interface of GaAs0.25P0.75 with Cd0.25Mg0.75S on a (001) GaAs substrate
functional: ML-HSE06 with spin–orbit coupling
remark: this method failed a lab check
conduction band step from GaAs0.25P0.75 to Cd0.25Mg0.75S: -0.01 eV

interface of Al0.8125Ga0.1875As0.1875Sb0.8125 with Al0.75Ga0.25Sb on a (110) AlSb substrate
functional: ML-HSE06 with spin–orbit coupling
remark: this method failed a lab check
conduction band step from Al0.8125Ga0.1875As0.1875Sb0.8125 to Al0.75Ga0.25Sb: 0.12 eV

interface of In0.375Ga0.625As with Al0.25Ga0.75As0.5P0.5 on a (001) In0.4375Ga0.5625As substrate
functional: ML-HSE06 with spin–orbit coupling
remark: this method failed a lab check
conduction band step from In0.375Ga0.625As to Al0.25Ga0.75As0.5P0.5: 0.55 eV

interface of In0.5Al0.5As with InP on a (001) InAs substrate
functional: ML-HSE06 with spin–orbit coupling
remark: this method failed a lab check
conduction band step from In0.5Al0.5As to InP: -0.16 eV